# Machine-learning estimates for known or invented materials

[ML-r²SCAN+rVV10] Sb(0001)/LaGaO3(120) interface (remark: this method failed a lab check): W_sep = 0.39 J/m2
[ML-r²SCAN+rVV10] Li(110) on CoSi(110) (FeSi structure) (remark: this method failed a lab check): W_sep = 2.26 J/m2
[ML-r²SCAN+rVV10] Co(0001) on Si3N4(0001) (β-silicon nitride structure) (remark: this method failed a lab check): W_sep = 2.44 J/m2
[ML-r²SCAN+rVV10] Fe(110)/ReB2(11−20) interface (remark: this method failed a lab check): W_sep = 5.22 J/m2
[ML-r²SCAN+rVV10] Sr(001)/BaWO4(001) interface (remark: this method failed a lab check): W_sep = 0.67 J/m2
[ML-r²SCAN+rVV10] Tl(0001)/Zr-terminated SrZrO3(101) interface (remark: this method failed a lab check): W_sep = 0.62 J/m2
[ML-r²SCAN+rVV10] La(001)/Ti-terminated Ti3AlC2(0001) interface (remark: this method failed a lab check): W_sep = 2.57 J/m2
[ML-r²SCAN+rVV10] Pd(001) on NaCl(110) (rock salt structure) (remark: this method failed a lab check): W_sep = 0.75 J/m2
[ML-r²SCAN+rVV10] Pt3Sn(111)/HfSi(210) interface (remark: this method failed a lab check): W_sep = 3.48 J/m2
[ML-r²SCAN+rVV10] Au(111) on LaInO3(001) (orthorhombic perovskite structure) (remark: this method failed a lab check): W_sep = 0.97 J/m2
[ML-r²SCAN+rVV10] NiAl(110)/MoB2(10−14) interface (remark: this method failed a lab check): W_sep = 3.13 J/m2
[ML-r²SCAN+rVV10] CuAu(101)/β-silicon nitride-structured Si3N4(10−10) interface (remark: this method failed a lab check): W_sep = 1.68 J/m2
[ML-r²SCAN+rVV10] Cu(001)/BaWO4(101) interface (remark: this method failed a lab check): W_sep = 0.53 J/m2
[ML-r²SCAN+rVV10] Ru(0001)/Mg-terminated KMgF3(001) interface (remark: this method failed a lab check): W_sep = 0.61 J/m2
[ML-r²SCAN+rVV10] Mo(110)/Sc-terminated ScB2(11−21) interface (remark: this method failed a lab check): W_sep = 3.08 J/m2
[ML-r²SCAN+rVV10] NiAl(110)/NiSi2(110) interface (remark: this method failed a lab check): W_sep = 2.73 J/m2
[ML-r²SCAN+rVV10] Co(0001)/corundum-structured In2O3(0001) interface (remark: this method failed a lab check): W_sep = 1.44 J/m2
[ML-r²SCAN+rVV10] Os(0001) on TiO2-ended SrTiO3(001) (cubic perovskite structure) (remark: this method failed a lab check): W_sep = 1.76 J/m2
[ML-r²SCAN+rVV10] Cr(110)/Sr-terminated SrMoO3(001) interface (remark: this method failed a lab check): W_sep = 1.37 J/m2
[ML-r²SCAN+rVV10] Cu3Au(111)/Ca-terminated CaSnO3(010) interface (remark: this method failed a lab check): W_sep = 0.93 J/m2
[ML-r²SCAN+rVV10] V(110)/corundum-structured Ga2O3(0001) interface (remark: this method failed a lab check): W_sep = 2.55 J/m2
[ML-r²SCAN+rVV10] Ru(0001)/CoSi(001) interface (remark: this method failed a lab check): W_sep = 4.39 J/m2
[ML-r²SCAN+rVV10] Rh(001) on Ta2C(01−11) (anti-CdI2 structure) (remark: this method failed a lab check): W_sep = 5.19 J/m2
[ML-r²SCAN+rVV10] In(101) on CoSi2(111) (fluorite structure) (remark: this method failed a lab check): W_sep = 1.81 J/m2